| formula | space group | case | theory | remark | result |
|---|---|---|---|---|---|
| amorphous SiO₂/HfO₂ interface modified by an oxide layer of 75 at.% Nd and 25 at.% V on a cation basis | - | - | ML-DFT (r2SCAN) | a learned potential made the glass; this method failed a lab check; the HfO2 is largely crystalline | ΔVth -0.436 V |
| monoclinic Ba₂Ti₁₃O₂₈ | P2/c, #13 | - | ML-DFT (r2SCAN) | - | αV/3 at 300 K 7.7 ppm/°C |
| CuMnS2 | Pnma | - | ML-DFT (r2SCAN) | - | electrical resistivity at 300 K 88 μΩ cm |
| amorphous Si81Al19 oxide | - | - | ML-hybrid DFT (HSE06) | a learned potential made the glass | predicted energy gap including band tails 6.12 eV |
| GaAs/Hg₀.₀₆₂₅Zn₀.₉₃₇₅S₀.₅₆₂₅Te₀.₄₃₇₅, pseudomorphic on GaAs(001) | - | - | ML-HSE06 + spin-orbit coupling | this method failed a lab check | electron barrier from the first layer into the second layer 0.29 eV |
| monoclinic AgMgGaTe₃ | Cc, #9 | - | ML-r2SCAN+rVV10 | - | formation energy from the elements -0.52 eV/atom |
| trigonal Pt₅Al₆ | P3̄m1, #164 | (101̄3) face | ML-DFT (r2SCAN) | - | surface energy γ 1.48 J m⁻² |
| monoclinic Nb₂RuS₆ | Cm, #8 | temperature: 300 | ML-DFT (r2SCAN) | - | Tr(κL)/3 of the isotopically pure material at 300 K (BTE, r2SCAN functional) 30.9 W/m·K |